These calculated values have been blurred a little, so none is exact.

The approximate HSE06 data give the energy of partitioning from GaAs into Al0.5Ga0.5As for Zn_Al or Zn_Ga at the Al0.5Ga0.5As/GaAs(001) interface (1.56×10¹⁴ per cm²) as about 0.11 eV.
The predicted electron Schottky barrier shift ΔφBn for interstitial Al in the amorphous film of an a-Mo0.33Si0.67/Si contact (site 2, 1 Mo and 5 Si neighbors, sample 3), using approximate HSE06 (VASP, unrelaxed), is -0.5 eV.
Density functional theory with approximate HSE06 (VASP, on a learned potential's structure, coarse mesh) puts the ΔE_seg per defect for Rh Σ5(210) GB + B_i (site 1) + P_Rh (loose site) at -0.92 eV.
We report the approximate HSE06 metastable ε(+/0) − Ev for the S_O–Zn_Ga center in β-Ga2O3 (C2/m, No. 12) as about 1.87 eV.
In the case of the N_i–N_i center in monoclinic HfO2, the metastable Ec − ε(2-/3-) from approximate HSE06 is about 1.60 eV.
Result for V_N in zinc blende BN (remark: v_N can rearrange into a lower defect), approximate PBE0 level, ε(0/-) − Ev: about 4.64 eV.
The electron Schottky barrier shift ΔφBn for Al for Si in plane 1 (site 5, with 1 Ti and 4 Si as neighbours) at a contact of amorphous Ti0.50Si0.50 on Si, wide sample 6, according to approximate HSE06 (VASP, unrelaxed), is about 0.0 eV.
With the approximate r2SCAN functional, the energy change on moving the impurity from bulk silicon to the interface for Al in place of Ge or Si at the interface of Si0.5Ge0.5 on Si(111) (1.95×10¹⁴ per cm²) (remark: the alloy is an ordered stand-in) works out to -0.4 eV.
Within approximate r2SCAN, the grain-boundary segregation free energy ΔG_seg for a solid solution of vanadium in aluminum at a temperature of 850 K comes to -0.18 eV.
Checked the approximate r2SCAN energy of the lowest-lying structure found with net charge 0 and pair distance 3.22 Å, referenced to the closest pair for the N_O–Si_Al center in α-Al2O3 (R-3c, No. 167) and got about 0.78 eV.
For Zn on In's site next to Zn on In's site in zinc-blende InP (F-43m) (remark: the host may rearrange around Zn_In–Zn_In(0)), approximate HSE06 gives the association energy (neutral defects, energy released on pairing) as about 0.17 eV.
For the energy of segregation from the bulk for gallium incorporated on the silicon site surrounded by 1 Ti, 2 Ge and 2 Si (plane 1, site 1) in sample 9 of Si0.5Ge0.5 contacted with amorphous Ti0.50(Si,Ge)0.50, the approximate r2SCAN (VASP, relaxed) value is about -1.06 eV.
The approximate r2SCAN data give the energy of the lowest-lying structure found with net charge +3 and pair distance 4.18 Å, referenced to the closest pair for the Zr_Sc–V_O center in C-type Sc2O3 as about -0.4 eV.
